KSr₂AcS₄ (space group P2/m, #10) was studied in ML-r2SCAN with spin–orbit coupling, where its valence-band spin-splitting coefficient α equals 0.0000 eV Å.